Neural-network predictions for known or invented materials

We ran ML-r²SCAN+rVV10 on LiInSnSe₄ (I4̄) and found that its effective electron mass in the c direction is 0.3 m0.
When C₁₄H₁₄Cl₄O (P1̄) is calculated with ML-r²SCAN+rVV10, the effective electron mass in the c direction is 4 m0.
We ran ML-r²SCAN on KLa₂InO₅ (I4/mcm) and found that its effective electron mass in the c direction is 0.5 m0.
When Al₅Si₄Ge₆Se₅ (P1̄) is calculated with ML-r²SCAN+rVV10, the effective electron mass in the c direction is 0.8 m0.
We ran ML-r²SCAN on Cs₂Na₄Au₂SeO₃ (Pnnm) and found that its effective electron mass in the c direction is 0.8 m0.
We ran ML-r²SCAN+rVV10 on C7Li3N2NaO6 (P3121) and found that its effective electron mass in the c direction is 6 m0.
When Mg₂Sb₂O₅ (P2₁/m) is calculated with ML-r²SCAN, the effective electron mass in the c direction is 0.7 m0.
We ran ML-r²SCAN+U on La₃PuO₈ (Cmcm) and found that its effective electron mass in the c direction is 13 m0.